Estimated by a model fitted to DFT

Crystal & Theory & Remark & W_sep [J/m2] \\
\hline
P6/mmm AlB2(10-11) on P21/m TiS3(001) & ML-r2SCAN+rVV10 & this method failed a lab check: work of separation & 0.9 \\